Estimates for ideal, clean interfaces

Calculations on I4/m Nb5Te4(110) on Pm-3m SrHg(100) with ML-r2SCAN+rVV10 yield a work of separation (WoS) of 1.16 J/m2.

With ML-r2SCAN+rVV10, we obtain for cubic CoGa(111)/cubic hafnium oxide (111) (remark: this method failed a lab check: work of separation) a work of separation (WoS) of 1.43 J/m2.

With ML-r2SCAN+rVV10, we obtain for hexagonal LaGa2(10-11)/hexagonal zinc oxide (10-10) (remark: this method failed a lab check: work of separation) a work of separation (WoS) of 1.58 J/m2.

Calculations on orthorhombic Cu2SnTe3(101)/monoclinic vanadium pentoxide (001) with ML-r2SCAN+rVV10 (remark: this method failed a lab check: work of separation) yield a work of separation (WoS) of 0.73 J/m2.

With ML-r2SCAN+rVV10, we obtain for Mn5Si3-type Y5Si3(10-10)/cubic sodium bromide (100) (remark: this method failed a lab check: work of separation) a work of separation (WoS) of 0.54 J/m2.

Calculations on P4/nmm InBi(001) on I4/mmm OsAl2(001) with ML-r2SCAN+rVV10 (remark: this method failed a lab check: work of separation) yield a work of separation (WoS) of 1.09 J/m2.

With ML-r2SCAN+rVV10, we obtain for CrB-type nickel monoboride (010)/tetragonal barium orthoplumbate (001) (remark: this method failed a lab check: work of separation) a work of separation (WoS) of 1.21 J/m2.

With ML-r2SCAN+rVV10, we obtain for tetragonal iron platinum (001)/trigonal praseodymium oxyselenide (0001) (remark: this method failed a lab check: work of separation) a work of separation (WoS) of 2.04 J/m2.

Calculations on rutile-type iridium oxide (110)/hexagonal PtSb(10-11) with ML-r2SCAN+rVV10 yield a work of separation (WoS) of 1.9 J/m2.

Calculations on R-3 Y6WO12(10-11) on P3121 AlPO4(0001) with ML-r2SCAN+rVV10 yield a work of separation (WoS) of 2.49 J/m2.

With ML-r2SCAN+rVV10, we obtain for tetragonal strontium molybdate (001)/tetragonal MgAs4(100) a work of separation (WoS) of 0.4 J/m2.

With ML-r2SCAN+rVV10, we obtain for orthorhombic rubidium trisulfide (110)/wurtzite-stannite Cu2MgSiS4(010) a work of separation (WoS) of 0.45 J/m2.

Calculations on cubic cesium auride (110)/cubic manganese(II) oxide (100) with ML-r2SCAN+rVV10 yield a work of separation (WoS) of 0.54 J/m2.

Calculations on Pm-3n W(100) on I4/mmm Mn2Au(001) with ML-r2SCAN+rVV10 yield a work of separation (WoS) of 4.63 J/m2.

Calculations on Co(0001) on B-ended ZrB2(0001) (aluminium diboride structure) with ML-r2SCAN+rVV10 (remark: this method has passed no lab check, and failed one on pairs that react) yield an interfacial cleavage energy of 5.27 J/m2.

With ML-r2SCAN+rVV10, we obtain for face-centered cubic aluminum(110)/trigonal tin disulfide (0001) (remark: this method failed a lab check: work of separation) a work of separation (WoS) of 1.45 J/m2.

With ML-r2SCAN+rVV10, we obtain for orthorhombic trinickel boride (001)/monoclinic hafnium oxide (10-1) (remark: this method failed a lab check: work of separation) a work of separation (WoS) of 2.06 J/m2.

Calculations on face-centered cubic lead(100)/orthorhombic zinc monoarsenide (100) with ML-r2SCAN+rVV10 (remark: this method failed a lab check: work of separation) yield a work of separation (WoS) of 0.64 J/m2.

Calculations on hexagonal niobium nitride (10-10)/orthorhombic barium indate (100) with ML-r2SCAN+rVV10 (remark: this method failed a lab check: work of separation) yield a work of separation (WoS) of 1.82 J/m2.

Calculations on Fd-3m ZrMo2(111) on C2/c Ta2O5(100) with ML-r2SCAN+rVV10 (remark: this method failed a lab check: work of separation) yield a work of separation (WoS) of 2.55 J/m2.

With ML-r2SCAN+rVV10, we obtain for the molybdenum dioxide (010) (tugarinovite type)/strontium(001) interface (remark: this method has passed no lab check, and failed one on pairs that react) an interfacial cleavage energy of 2.25 J/m2.

With ML-r2SCAN+rVV10, we obtain for MgCu2-type YPt2(110)/orthorhombic Cs2Se3(010) (remark: this method failed a lab check: work of separation) a work of separation (WoS) of 1.04 J/m2.

Calculations on cubic ScPd3(110)/monoclinic niobium triselenide (001) with ML-r2SCAN+rVV10 yield a work of separation (WoS) of 1.77 J/m2.

Calculations on Pm-3m Pd3Sn(111) on Fd-3m LaRh2(111) with ML-r2SCAN+rVV10 yield a work of separation (WoS) of 2.75 J/m2.